Estimates, from a fitted model

For each compound: ML-estimated band gap [electronvolts]; ML-estimated incompressibility [GPa]
RbSbP2S6 2.85 18.4
LaBi2SI7 1.69 17.3
Ba0.5Be0.5ZnSnS4 2.90 39.9
rhombohedral Bi1.48Sb0.52Te3 (R-3m, No. 166) 0.15 37.1
Sr6.8059Eu1.201Ge2.043Bi7.949Se24 0.96 38.8
Ni0.06Mg0.94HgO2 2.86 98
Cd3Bi6S10I 1.30 40.2
Ba0.7Hg0.3Ag2SnSe4 1.31 36.2
K0.99Cs0.01Zn2BBr2O3 6.01 26.8
P-3m1 TiS1.7O0.3 0.69 53
In1.1Al0.9CdS4 3.16 41.2
Mg0.31Ni0.69O 3.87 179
In0.48Ga0.52As 0.78 65
rhombohedral AgYSe2 (R-3m, No. 166) 1.87 55
Cs3La2I9 3.86 12.0
LiLa2Sb3O11 4.00 123